{"compound": "OsBa on amorphous Al2O3", "method": "ML-r2SCAN", "remark": "a learned potential made the glass; this method failed a lab check", "effective gate work function φ_m,eff [eV]": 3.30}